Wherever a method is named below, the value is a machine-learned estimate of what it would give, not a calculation or measurement. Some random noise has been added.

For an extra Ta atom between lattice sites added to a dopant-vacancy complex of composition GaV in Si (Fd-3m) (remark: all defects neutral), ML-HSE06 gives the incremental interstitial binding energy as 3.3 eV.
When substitutional In and P on the Ge sublattice in adjacent positions in the germanium lattice is treated with ML-HSE06, the complex binding energy (sum of the two neutral formation energies minus that of the neutral pair) is 1.1 eV.
[ML-HSE06] The pair stabilization energy (energy saved by combining two neutral defects into a neutral complex) for the nearest-neighbour configuration of one N atom in place of a host Si atom and interstitial Sc in silicon is 1.92 eV.
The ML-HSE06 interstitial trapping energy (energy before capture minus energy after, neutral charge states throughout) for an interstitial Ru atom added to the vacancy-dopant cluster Bi3V in silicon is 1.47 eV.
In ML-HSE06, the binding energy (drop in energy from two distant neutral defects to one neutral pair) associated with one Pd atom in an interstitial position with As at a site normally held by Ge as its nearest neighbour in SiGe (F-43m) is about 0.6 eV.
The ML-HSE06 number for the trapping energy (energy released when the neutral cluster binds one more neutral interstitial) of interstitial Na attached to the Mg4V complex in Ge (Fd-3m) is about 1.15 eV.
With ML-HSE06, the total binding energy for the dopant-decorated vacancy Be3AsV in silicon (remark: all defects neutral) is about 6.7 eV.
ML-HSE06 neutral-pair binding energy (positive when the pair is more stable than its separate neutral parts) for a pair of adjacent defects in SiGe comprising vanadium substituting for Ge and the B interstitial: 2.10 eV.
With ML-HSE06, the pair dissociation energy (energy needed to split the neutral pair into isolated neutral defects) for interstitial Hf adjacent to the Na_i defect in silicon is 0.8 eV.
Here the pair binding energy (energy of the isolated neutral defects minus that of the neutral pair) for Cd on a host lattice site with the Sc interstitial as its nearest neighbour in Si is given by ML-HSE06 as 2.2 eV.
Evaluating the full dissociation energy (cost of separating the cluster into a vacancy and individual dopants, all neutral) for the vacancy-dopant cluster Sb2In2V in silicon with ML-HSE06 gives 6.5 eV.
With the ML-HSE06 functional, the pair dissociation energy (energy needed to split the neutral pair into isolated neutral defects) for Sn on a host lattice site and interstitial W side by side in germanium works out to about 0.5 eV.
The binding energy for a pair of adjacent defects in Ge (Fd-3m) comprising the C_i defect and the Sn_Ge substitutional defect (remark: all defects neutral), according to ML-HSE06, is about 0.3 eV.
